Estimated by a model fitted to DFT

[ML-predicted HSE06] HfZrO4 (space group Pc), Li occupying one Hf site directly beside the Ba_Hf substitutional defect, an ordered alloy: fixed-charge binding energy (q = -5) = -0.36 eV
[surrogate HSE06] silicon, Pt on Si's site next to interstitial Fe: complex binding energy with E_F at the conduction band's bottom = 0.91 eV
[surrogate HSE06] α-Al2O3, Hf at an Al site next to Re substituting for Al: binding energy evaluated at the conduction band's bottom = 1.44 eV
[ML-predicted HSE06] β-Ga2O3, complex of a vacancy on the O site and interstitial Cu: binding energy (positive if they attract) (v_O(0) + Cu_i(-1) → v_O–Cu_i(-1)) = 1.03 eV
[ML-predicted HSE06] monoclinic ZrO2, yttrium in place of one zirconium atom next to a chlorine interstitial: binding energy (positive if they attract) (Y_Zr(0) + Cl_i(+2) → Y_Zr–Cl_i(+2)) = 0.89 eV
[ML-HSE06] HfO2 (space group Pca21), tungsten in place of one hafnium atom beside titanium at a hafnium site: association energy for Ti_Hf(-1) + W_Hf(0) → Ti_Hf–W_Hf(-1) = 0.08 eV
[ML-HSE06] w-AlN, first-neighbour pair formed by an extra C atom between lattice sites and one Li atom in place of a host Al atom: binding energy (positive if they attract) (Li_Al(-2) + C_i(-2) → Li_Al–C_i(-4)) = -1.44 eV
[ML-HSE06] anatase TiO2, S on the O sublattice immediately neighbouring substitutional Al on the Ti site: binding energy (positive if they attract) (Fermi level at the conduction band's bottom) = 0.33 eV
[ML-predicted HSE06] rutile GeO2 (space group P42/mnm), complex of Li at a Ge site and N on the O site: binding energy for all-neutral constituents = 2.21 eV
[surrogate HSE06] low quartz (SiO2), complex of a F interstitial and an extra, interstitial K atom: binding energy (positive if they attract) (F_i(-1) + K_i(+1) → F_i–K_i(0)) = 1.52 eV
[surrogate HSE06] wurtzite ZnO, Mn_Zn-Na_Zn complex: neutral binding energy = 1.64 eV
[surrogate HSE06] bixbyite In2O3, extra N atom between lattice sites and substitutional S on the O site side by side: energy lowering upon pairing, S_O(0) + N_i(+1) → S_O–N_i(+1) = 0.42 eV
[surrogate HSE06 hybrid DFT] 4H-silicon carbide, vanadium dopant on a Si site adjacent to a vanadium dopant on a Si site: complex binding energy for (vanadium_Si-vanadium_Si) (q = +2) formed from vanadium_Si (q = +1) + vanadium_Si (q = +1) (> 0 is attractive) = -0.3 eV
[ML-estimated HSE06] wurtzite GaN (space group P63mc), 1NN complex of La occupying one Ga site with Be on the Ga sublattice: complex binding energy, Be_Ga(-1) + La_Ga(0) → Be_Ga–La_Ga(-1) = 0.36 eV
[ML-HSE06] zinc-blende ZnTe, Cd in place of one Zn atom paired with S in place of one Te atom: binding energy evaluated at the conduction band's bottom = 0.22 eV
[ML-estimated HSE06] bulk hexagonal BN, Se-on-N substitution directly beside an interstitial K atom: reaction energy gain for Se_N(-1) + K_i(+1) → Se_N–K_i(0) = 2.55 eV